Predictions of a model fitted to DFT:

Calculations on tetragonal LaUO₂Br₂ (P4mm) with ML-r2SCAN+U shifted to the HSE06 gap yield an optical birefringence at 589 nm of 0.14.